Surrogate-model predictions for known or invented materials (not first-principles results):

With ML-r2SCAN+rVV10 with HSE06 band edges, we obtain for the Mg₂Sn(110)/cubic CdS(110) heterojunction an E_v(film) - E_v(substrate) of 2.4 eV.

With ML-r2SCAN, we obtain for the (010) PrNi₄Ga surface (Cmmm) a γ_surf of 1.7 J m-2.

With ML-r2SCAN+rVV10 with HSE06 band edges, we obtain for monolayer TiS3 on Au(100) (remark: this method failed a lab check) an n-type Schottky barrier height of 0.3 eV.

With ML-r2SCAN+rVV10 with HSE06 band edges, we obtain for the Tc(101̄1)/LiF(100) contact (remark: this method failed a lab check) an n-type Schottky barrier height of 5.5 eV.

With ML-HSE06, we obtain for the (100) surface of Ag2Sb2S5 (P-1) (from the bulk band edges) a valence band maximum below the vacuum level of 5.6 eV.

Calculations on the (10-1) surface of Si5C4O2 (C2/m) with an ML model of the study of adsorption in HSE06 (starting from r2SCAN's structures) yield a CO adsorption energy (HSE06) of -1.3 eV.

Calculations on PbNiO₂ (Imma) with ML-r2SCAN+U yield a heat of formation of -1.1 eV/atom.

With ML-r2SCAN, we obtain for Co₀.₄₃Nb₀.₁₇Al₀.₁₅Si₀.₂₅ glass (remark: a learned potential made the glass; the modulus is about 15% above a fully relaxed glass's) an elastic modulus (E) of 183 GPa.

Calculations on the (112̄3) CdCrF₆ surface (R3̄) (from the bulk band edges) with ML-r2SCAN+U yield a valence band maximum below the vacuum level of 8.6 eV.

With ML-r2SCAN+rVV10, we obtain for C8H10ClNO3 (P-1) a heat of formation of -0.3 eV/atom.

With ML-RPBE, we obtain for the (110) PdGeP surface (Pmn2₁) a ΔE_S (RPBE) of -0.2 eV.

Calculations on the hexagonal MoS₂(0001)/TiCoSb(100) heterojunction with ML-r2SCAN+rVV10 with HSE06 band edges yield an E_v(film) - E_v(substrate) of -0.1 eV.